crystal & theory & remark & result \\
\hline
a-Te-As-Si-Sb-Se (20 at.% As, 20 at.% Si, 11 at.% Sb and 9 at.% Se, balance Te) & ML-r2SCAN+D3 & a learned potential made the glass & predicted electronic band gap ignoring tail states 1.29 eV \\
amorphous Si71Mg29 oxynitride with 40% N & ML-r2SCAN & a learned potential made the glass & predicted electronic band gap taking tail states into account 3.34 eV \\
a-Ti-Si-O (cation ratio Ti:Si = 59:41) & ML-HSE06 & a learned potential made the glass & predicted electronic band gap taking tail states into account 4.28 eV \\
amorphous gallium yttrium aluminum titanium oxide (Ga$_{0.39}$Y$_{0.37}$Al$_{0.2}$Ti$_{0.04}$O$_{1.52}$) & ML-HSE06 & a learned potential made the glass & predicted electronic band gap taking tail states into account 4.76 eV \\
a-S-Ge-Sb (24 at.% Ge and 10 at.% Sb, balance S) & ML-HSE06 & a learned potential made the glass & predicted electronic band gap ignoring tail states 2.97 eV \\
a-SiTaON (28.3 at.% Si, 7.1 at.% Ta, 45.2 at.% O and 19.4 at.% N) & ML-r2SCAN & a learned potential made the glass & predicted electronic band gap taking tail states into account 2.43 eV \\
amorphous Al78Si22 oxide & ML-r2SCAN & a learned potential made the glass & predicted electronic band gap taking tail states into account 4.30 eV \\
a-Se-Ge-Si-As-S (31 at.% Ge, 14 at.% Si, 12 at.% As and 11 at.% S, balance Se) & ML-r2SCAN+D3 & a learned potential made the glass & predicted electronic band gap ignoring tail states 1.52 eV \\